Task: estimate the ML-r²SCAN result for an YIr contact to O-terminated diamond(111).
Answer: interfacial energy per unit area (γ_int) -5.65 J m-2

Task: estimate the ML-r²SCAN result for a-SiO₂/(Ce,Pa)Ox/a-HfO₂ (Ce:Pa = 50:50 in the interlayer) (remark: a learned potential made the glass; this method failed a lab check; the HfO2 is largely crystalline).
Answer: ΔVth -0.417 V

Task: estimate the ML-r²SCAN result for the (100) surface of HgSnSiO5 [C2/c] (from the bulk band edges).
Answer: ionization potential (IP) 7.10 eV

Task: estimate the ML-r2SCAN+rVV10 result for Sr₃Te₂S [P-3m1].
Answer: hole eff. mass 0.68 m_0

Task: estimate the ML-r²SCAN result for AmTeO₅ (1-20) [P-1].
Answer: ionization potential (IP) 6.77 eV

Q: What does ML-r²SCAN give for BaCaAl4O8 [Imm2] (at 300 K)?
A: The κ_lat without phonon-isotope scattering is 4.4 W/m-K.

Q: What does ML-r²SCAN give for amorphous alumina covered by Re₃Tl (remark: a learned potential made the glass; this method failed a lab check)?
A: The EWF is 4.23 eV.

Q: What does ML-HSE06 give for Sr₃Ca₃Pd₂N₆O [P-1]?
A: The estimated band gap Eg is 0.55 eV.

Task: estimate the ML-HSE06 + spin-orbit coupling result for the junction between Ge₀.₉₀₆₂₅Si₀.₀₉₃₇₅ and Ge₀.₈₇₅Si₀.₁₂₅, (001) orientation, at the in-plane lattice constant of GaAs (remark: this method failed a lab check).
Answer: Ev(first layer) - Ev(second layer) 0.02 eV

Task: estimate the ML-r2SCAN+rVV10 result for Ga–Si–Se glass (9 at.% Ga, 26 at.% Si and 65 at.% Se) (remark: a learned potential made the glass).
Answer: mass density 3.55 g cm⁻³

Q: What does ML-r2SCAN+rVV10 give for bilayer BaCl2 (remark: this method failed a lab check)?
A: The energy per unit area required to separate the layers is 0.287 J m-2.

Q: What does ML-HSE06 + spin-orbit coupling give for the junction between InP₀.₀₆₂₅As₀.₉₃₇₅ and Al₀.₃₇₅In₀.₆₂₅As, (001) orientation, at the in-plane lattice constant of In₀.₈₇₅Al₀.₁₂₅As (remark: this method failed a lab check)?
A: The Ev(first layer) - Ev(second layer) is 0.13 eV.